Formula  Space group  Case  Method  Remark  Result
BaSc2O2 (103) surface  I4/mmm, #139  -  ML-r2SCAN+rVV10  -  work function Φ 2.77 eV
BaZnRhIn3  Pmma, #51  In_Zn + Zn_In antisite pair, charge: 0  ML-r2SCAN  -  site-exchange energy for two neighboring atoms 0.35 eV
Ba2CaGa  P4/mmm, #123  -  ML-r2SCAN  -  ΔEf -0.19 eV/atom
amorphous Ge48Al43Sr9 oxynitride with 18% N  -  -  ML-r2SCAN  a learned potential made the glass  predicted Eg (with band tails) 3.07 eV